Output of a DFT surrogate for materials that may not exist

- copper(I) ferrite in P-1, no. 2, oxygen-site vacancy: ML-HSE06 (remark: further charges may be stable) transition level above valence band (+1/0) 0.65 eV
- O9Sc4Sr3 in R32, no. 155, lithium substituting for scandium: ML-DD-RSH-CAM (remark: further charges may be stable) transition level above valence band (+1/0) 1.51 eV
- Ag2GeHgS4 in Pc, no. 7, hydrogen at an interstitial site: ML-r²SCAN with HSE06 band edges (remark: further charges may be stable) transition level above valence band (+1/0) 1.53 eV
- Sr3Sc2O6 in I4/mmm, Zr on Sc's site: ML-HSE06 (remark: further charges may be stable) transition level above valence band (+1/0) 3.60 eV
- Ag3Li5Na2O5 in P-1, no. 2, iron substituting for lithium: ML-r²SCAN+rVV10 with HSE06 band edges (remark: further charges may be stable) transition level above valence band (+1/0) 2.30 eV
- germanium in Fd-3m, no. 227, nitrogen on a lattice site: ML-r²SCAN with HSE06 band edges (remark: further charges may be stable) transition level above valence band (+1/0) 0.36 eV
- SiZn2 in Fm-3m, no. 225, silicon-site vacancy: ML-HSE06 (remark: further charges may be stable) transition level above valence band (+1/0) 0.30 eV
- magnesium boronitride in P4/mmm, no. 123, zinc substituting for magnesium: ML-HSE06 (remark: further charges may be stable) transition level above valence band (+1/0) 0.15 eV